Estimates for ideal, clean interfaces

compound  method  remark  work of separation [J/m²]
Fm-3m DyH2(111) on R-3m Sr2NBr(10-14)  ML-r2SCAN+rVV10  this method failed a lab check: work of separation  0.6
I4/mmm OsAl2(101) on Pa-3 RuTe2(110)  ML-r2SCAN+rVV10  -  2.3
cubic LaSn3 (110) grown on tetragonal CdGeAs2 (110)  ML-r2SCAN+rVV10  this method failed a lab check: work of separation  1.1
antifluorite K2Te (110) grown on orthorhombic RuSb2 (110)  ML-r2SCAN+rVV10  -  0.5
NiAl(110) on Mo2B(101) (CuAl2 structure)  ML-r2SCAN+rVV10  this method has passed no lab check, and failed one on pairs that react  3.7
tetragonal Nb3Si2 (110) grown on cubic Ge (110)  ML-r2SCAN+rVV10  this method failed a lab check: work of separation  3.3
hexagonal Ti (10-11) grown on tetragonal FePt (001)  ML-r2SCAN+rVV10  -  6.3
L12 NbRh3 (100) grown on tetragonal SrGa4 (112)  ML-r2SCAN+rVV10  -  3.6
cubic NaF (100) grown on orthorhombic Ag2SO4 (011)  ML-r2SCAN+rVV10  -  0.5
monoclinic LaTaO4 (001) grown on antifluorite Na2O (110)  ML-r2SCAN+rVV10  -  2
monoclinic Ni3Sn4 (001) grown on tetragonal Sr2Nb5O9 (001)  ML-r2SCAN+rVV10  -  1.1
Fm-3m CaF2(110) on Pnma NdGaO3(001)  ML-r2SCAN+rVV10  -  1.3